Compound & Functional & Remark & n-type Schottky barrier [eV] \\
\hline
copper(100)–lead iodide monolayer interface & ML-r²SCAN+rVV10 with HSE06 band edges & this method failed a lab check & -0.16 \\
monolayer PbI2 on RuO2(110) & ML-r²SCAN+rVV10 with HSE06 band edges & this method failed a lab check & 1.17 \\